Machine-learning estimates, not calculations

monoclinic ZrSe3(001) on top of cubic CaS(100); estimated r2SCAN+rVV10; work of separation W_sep: 0.32 J/m2
hexagonal TaB2(10-12) on top of cubic SrS(100); estimated r2SCAN+rVV10 (remark: this method failed a lab check: work of separation); work of separation W_sep: 1.37 J/m2
Rh(001) in contact with K-ended KMgF3(001) (cubic perovskite type); estimated r2SCAN+rVV10 (remark: this method failed a lab check: a work of adhesion's change between two substrates); work of separation W_sep: 0.41 J/m2
tetragonal V3B2(201) on top of tetragonal CdSiAs2(110); estimated r2SCAN+rVV10 (remark: this method failed a lab check: work of separation); work of separation W_sep: 2.26 J/m2
orthorhombic TiGe2(111) on top of β-Ba2TiO4(001); estimated r2SCAN+rVV10 (remark: this method failed a lab check: work of separation); work of separation W_sep: 0.84 J/m2
tetragonal TiAl3(112) on top of orthorhombic LiB3O5(100); estimated r2SCAN+rVV10 (remark: this method failed a lab check: work of separation); work of separation W_sep: 0.8 J/m2
orthorhombic Pd2B(101) on top of trigonal CaZn2P2(10-11); estimated r2SCAN+rVV10 (remark: this method failed a lab check: work of separation); work of separation W_sep: 1.53 J/m2
Pm-3m CsBr(110) on Fd-3m CoCr2O4(110); estimated r2SCAN+rVV10; work of separation W_sep: 0.54 J/m2
rhombohedral B6As(10-11) on top of trigonal ZrS2(0001); estimated r2SCAN+rVV10; work of separation W_sep: 1.08 J/m2
P42/mnm CrO2(100) on Fm-3m YSe(100); estimated r2SCAN+rVV10; work of separation W_sep: 2.77 J/m2
P63/mmc Cd(0001) on P4/mmm NbRu(101); estimated r2SCAN+rVV10; work of separation W_sep: 2.4 J/m2
orthorhombic Cr3C2(101) on top of hexagonal WS2(0001); estimated r2SCAN+rVV10 (remark: this method failed a lab check: work of separation); work of separation W_sep: 0.96 J/m2
C40 NbGe2(10-10) on top of orthorhombic Si2CN4(100); estimated r2SCAN+rVV10 (remark: this method failed a lab check: work of separation); work of separation W_sep: 1.75 J/m2
I4/mmm SrGa4(101) on P-6m2 MoC(10-10); estimated r2SCAN+rVV10; work of separation W_sep: 2.7 J/m2
MAX-phase V2GaC(0001) on top of hexagonal Sc2O2S(0001); estimated r2SCAN+rVV10 (remark: this method failed a lab check: work of separation); work of separation W_sep: 1.89 J/m2
CuAu(101) in contact with KTaO3(110) (cubic perovskite type); estimated r2SCAN+rVV10 (remark: this method failed a lab check: a work of adhesion's change between two substrates); work of separation W_sep: 0.72 J/m2
P63/mmc Ti2AlC(0001) on Fm-3m ThO2(110); estimated r2SCAN+rVV10 (remark: this method failed a lab check: work of separation); work of separation W_sep: 1.64 J/m2
F-43m CuI(111)B on F-43m AlSb(111)B; estimated r2SCAN+rVV10; work of separation W_sep: 0.51 J/m2
Sc(0001) in contact with SiC(10−10) (4H structure); estimated r2SCAN+rVV10 (remark: this method failed its lab check); work of separation W_sep: 4.12 J/m2
I41/amd YSi2(001) on Pnma Sr2Sn(001); estimated r2SCAN+rVV10 (remark: this method failed a lab check: work of separation); work of separation W_sep: 1.18 J/m2
fluorite-type NiSi2(111) on top of tetragonal MnIr(112); estimated r2SCAN+rVV10; work of separation W_sep: 3.64 J/m2
trigonal V6C5(0001) on top of hexagonal PbI2(0001); estimated r2SCAN+rVV10 (remark: this method failed a lab check: work of separation); work of separation W_sep: 0.63 J/m2
413 MAX phase AlTi4N3(0001) on top of orthorhombic GdAlO3(001); estimated r2SCAN+rVV10 (remark: this method failed a lab check: work of separation); work of separation W_sep: 2.37 J/m2
TiSi2(001) (Cmcm) on top of hexagonal InGaO3(10-12); estimated r2SCAN+rVV10 (remark: this method failed a lab check: work of separation); work of separation W_sep: 2.07 J/m2
P63/mmc Tc(0001) on Cmcm VB(010); estimated r2SCAN+rVV10; work of separation W_sep: 5.7 J/m2
cubic SrO(100) on top of cubic ZnGa2O4(100); estimated r2SCAN+rVV10; work of separation W_sep: 1.18 J/m2
tetragonal InGaAs2(001) [zincblende (100)] on top of tetragonal BaTiO3(100); estimated r2SCAN+rVV10; work of separation W_sep: 1.27 J/m2
hexagonal BN(0001) on top of tetragonal FeGa3(111); estimated r2SCAN+rVV10; work of separation W_sep: 0.34 J/m2
tetragonal V8N(100) on top of cubic C(110); estimated r2SCAN+rVV10 (remark: this method failed a lab check: work of separation); work of separation W_sep: 6.38 J/m2
F-43m CuCl(110) on Cmcm NaAlF4(010); estimated r2SCAN+rVV10; work of separation W_sep: 0.23 J/m2
C15 ScNi2(111) on top of cubic GeTe(110); estimated r2SCAN+rVV10 (remark: this method failed a lab check: work of separation); work of separation W_sep: 2.49 J/m2
Tl(0001) in contact with TaB(111) (CrB type); estimated r2SCAN+rVV10 (remark: this method has passed no lab check, and failed one on pairs that react); work of separation W_sep: 1.69 J/m2